Surrogate-model predictions

We ran surrogate r2SCAN+rVV10 on P4mm BaTiO3(100) on Fm-3m NaI(100) and found that its work per unit area to separate the interface into two free surfaces is 0.43 J m⁻².
When orthorhombic SrCaGe(100) covered by fcc Pt(111) is calculated with surrogate r2SCAN+rVV10 (remark: this method failed a lab check: work of separation), the work per unit area to separate the interface into two free surfaces is 2.01 J m⁻².